{"formula": "Nb₂S₅", "sg": "Cc", "xc": "ML-DFT-r2SCAN", "total (electronic + ionic) dielectric constant": 12.3}
{"formula": "Y3AlN4", "sg": "Cm", "xc": "ML-DFT-r2SCAN", "total (electronic + ionic) dielectric constant": 17.3}
{"formula": "Mg₂SO₃", "sg": "P3̄m1", "xc": "ML-r²SCAN+U, with HSE06's ε∞", "total (electronic + ionic) dielectric constant": 8.4}
{"formula": "Na₂Sc₂P₅SeS₁₂", "sg": "Fdd2", "xc": "ML-r²SCAN and PBEsol+U", "total (electronic + ionic) dielectric constant": 8.6}